Surrogate-model predictions

ML-predicted r2SCAN+rVV10 gives Fm-3m YPo(100) deposited on I-42d SiO2(001) (remark: this method failed a lab check: work of separation) a work of separation of 1.67 J/m².
ML-predicted r2SCAN+rVV10 predicts that I4/mmm In(110) deposited on Pm-3n Nb3Sn(100) has a work of separation of 2.61 J/m².
ML-predicted r2SCAN+rVV10 gives R-3m Bi(01-15) deposited on R-3 CaSnF6(11-20) (remark: this method failed a lab check: work of separation) a work of separation of 0.31 J/m².
ML-predicted r2SCAN+rVV10 gives R-3m PdCoO2(0001) deposited on P63mc CdSe(11-20) (remark: this method failed a lab check: work of separation) a work of separation of 2.13 J/m².
ML-predicted r2SCAN+rVV10 predicts that P4/mmm CoPt(101) deposited on I4/mcm Hf2Si(211) has a work of separation of 4.27 J/m².
ML-predicted r2SCAN+rVV10 predicts that F-43m ScPtSb(110) on Fm-3m BaF2(110) has a work of separation of 1.05 J/m².
ML-predicted r2SCAN+rVV10 gives P213 CoSi(100) deposited on R3m RbIO3(11-20) (remark: this method failed a lab check: work of separation) a work of separation of 1.84 J/m².
ML-predicted r2SCAN+rVV10 gives Fm-3m YP(100) deposited on I-43d Y2C3(110) a work of separation of 1.58 J/m².
ML-predicted r2SCAN+rVV10 gives Pm-3m PrMg(111) deposited on R32 Ni3S2(10-11) a work of separation of 2.87 J/m².
ML-predicted r2SCAN+rVV10 predicts that I4/mmm Ba2HfS4(001) on R-3c InF3(10-14) has a work of separation of 1.35 J/m².
ML-predicted r2SCAN+rVV10 gives Fm-3m Pt(111) deposited on Fm-3m TbAs(100) a work of separation of 2.93 J/m².
ML-predicted r2SCAN+rVV10 gives Fd-3m LaRh2(100) on I-42d CdSnAs2(100) (remark: this method failed a lab check: work of separation) a work of separation of 2.29 J/m².
ML-predicted r2SCAN+rVV10 predicts that C2/m HgCdO2(11-1) deposited on I4/mmm KrF2(101) has a work of separation of 0.47 J/m².
ML-predicted r2SCAN+rVV10 predicts that R-3m SrZrN2(10-14) on Fd-3m ZnAl2S4(100) has a work of separation of 1.08 J/m².
ML-predicted r2SCAN+rVV10 predicts that F-43m InSb(110) deposited on P212121 BeO2H2(001) has a work of separation of 0.34 J/m².
ML-predicted r2SCAN+rVV10 gives R-3m BaGeF6(10-10) deposited on Fm-3m SrO(100) a work of separation of 0.41 J/m².
ML-predicted r2SCAN+rVV10 predicts that Im-3m W(110) deposited on Pm-3m LuMg(100) has a work of separation of 3.52 J/m².
ML-predicted r2SCAN+rVV10 predicts that P6/mmm LaCu2(10-11) deposited on I4/mcm Cr5B3(001) has a work of separation of 3.16 J/m².
ML-predicted r2SCAN+rVV10 predicts that Pm-3n Nb3Sn(110) deposited on Pm-3m VTc(110) has a work of separation of 5.03 J/m².
ML-predicted r2SCAN+rVV10 gives Fm-3m Pd(111) deposited on P42/mnm SnO2(110) (remark: this method failed a lab check: work of separation) a work of separation of 1.62 J/m².
ML-predicted r2SCAN+rVV10 gives P-6m2 WN(0001) deposited on P-31m Ta2N(0001) a work of separation of 6.76 J/m².
ML-predicted r2SCAN+rVV10 predicts that Pm-3m FeCo(110) on Cmcm ScGe2(021) has a work of separation of 3.08 J/m².
ML-predicted r2SCAN+rVV10 predicts that Fm-3m Fe3Al(110) deposited on I-4 Zr3Te(101) has a work of separation of 2.5 J/m².
ML-predicted r2SCAN+rVV10 gives Pnma Ni2Si(101) deposited on Fm-3m Ni(100) a work of separation of 4.37 J/m².